Estimates from a network trained on simulations for possibly hypothetical materials:

Formula	Space group	System	Functional	Remark	Result
junction between InxAl1−xAs (x = 0.375) and Hg0.25Zn0.5Cd0.25S on a (001) ZnTe substrate	-	-	ML-HSE06 with spin–orbit coupling	this method failed a lab check	VBO (first layer − the second layer) 0.66 eV
ZrC(100)/1L GaTe junction	-	-	ML-r²SCAN+rVV10	-	unrelaxed work of adhesion 0.44 J m⁻²
Pt(111) on Al-ended Ta2AlC(0001) (211 MAX structure)	-	-	ML-r²SCAN+rVV10	this method failed a lab check	work of separation W_sep 5.05 J m⁻²
junction between KxNa1−xTaO3 (x = 0.5) and AgNbO3 on a (001) Ba0.5Pb0.5TiO3 substrate	-	-	an ML model of a dielectric-dependent hybrid with spin–orbit coupling	this method failed a lab check	VBO (first layer − the second layer) -0.92 eV
Al2Cd2O5	#9	-	ML-HSE06	-	estimated band gap 2.98 eV
Zr3In2OF12	#143	-	ML-r2SCAN	without LO-TO splitting	top zone-centre optical mode 666 cm^-1
Os deposited on GaN(0001)	-	-	ML-r²SCAN with HSE06 band edges	this method failed a lab check	Φ_Bn 1.89 eV
amorphous ZnO–In2O3–ZrO2–SnO2 (39.3 mol% ZnO, 19 mol% In2O3, 21.4 mol% ZrO2, 20.2 mol% SnO2)	-	-	ML-r2SCAN	a learned potential made the glass	low-frequency dielectric constant 16.8
amorphous B18C33H19Si30 (ρ = 1.835 g/cm³)	-	-	ML-r²SCAN+rVV10	a learned potential made the glass	formation energy per atom 0.23 eV atom⁻¹
CaMg11Si6Ru3	Cmcm	-	ML-r2SCAN	-	plasma frequency ω_p 2.34 eV
amorphous Ge11Si8As41Te40 (at.%)	-	-	ML-r²SCAN with HSE06's shift	a learned potential made the glass; this method failed a lab check	estimated optical band gap (Tauc) 0.76 eV
GaBe2Mg2(010) surface	#65	-	ML-RPBE	-	E_ad of N using RPBE -0.57 eV
CdBr	#216	-	ML-HSE06+D3	-	estimated band gap 2.37 eV
Ba2SiS4	I222	-	ML-HSE06	-	estimated band gap 3.97 eV
TlPd5	#25	-	ML-r2SCAN	-	formation energy -0.13 eV atom⁻¹
La2Ti2Al	C2/m	-	ML-r2SCAN	-	estimated band gap 0.00 eV
InMg3AgS5	#1	-	ML-r2SCAN	-	estimated band gap 2.32 eV
Rh2Sn deposited on diamond(110)	-	-	ML-r²SCAN with HSE06 band edges	this method failed a lab check	Φ_Bn 4.18 eV
Zr6NO	#99	-	ML-r2SCAN	-	B_0 140 GPa
La3Ta/a-Al2O3 interface	-	-	ML-r2SCAN	a learned potential made the glass	unrelaxed W_sep 3.13 J m⁻²
interface between Y(0001) and Sr-terminated SrSnO3(010)	-	-	ML-r²SCAN+rVV10	this method failed a lab check	work of separation W_sep 1.97 J m⁻²
La2Hf2Zn12As3Pd	#143	-	ML-r2SCAN	-	shear modulus G 43.1 GPa
Cd2Mn3Ti14Rb21O36	#15	temperature: 300 K	ML-r²SCAN+U	-	k_L (no isotope scattering) 0.92 W m⁻¹ K⁻¹
Ba(110) on LaScO3(001) (orthorhombic perovskite structure)	-	-	ML-r²SCAN+rVV10 with HSE06 band edges	-	Φ_Bn 1.33 eV
Mg2Pd8Te(110) surface	#12	-	ML-r2SCAN	-	vacuum work function 4.47 eV
Co2Mn15Mg2Ge17	#148	-	ML-r²SCAN, quasi-harmonic to first order	-	α_V/3 at room temperature (r2SCAN) 16.6 10⁻⁶/K
BiZnSr2Sb	#36	temperature: 300 K	ML-r²SCAN+rVV10	-	k_L (no isotope scattering) 1.14 W m⁻¹ K⁻¹
Mn6B14IBrO26	#1	-	ML-r²SCAN+U	-	effective mass of electrons 5.3 m0
Cr4GaCoO8	#216	temperature: 300 K	ML-r2SCAN	-	k_L (no isotope scattering) 42 W m⁻¹ K⁻¹
Ta32BeSr7O88	#149	-	ML-r2SCAN	-	estimated band gap 3.90 eV
ZnAl2Se4(100) [I-4] covered by Rh(100) [Fm-3m]	-	-	ML-r²SCAN+rVV10 with HSE06 band edges	this method failed a lab check	Φ_Bn 2.05 eV
Pd2Mg3Zr2	#65	one magnesium and one zirconium atom with their lattice sites swapped, charge: 0	ML-r2SCAN	-	close anti-site pair energy 0.76 eV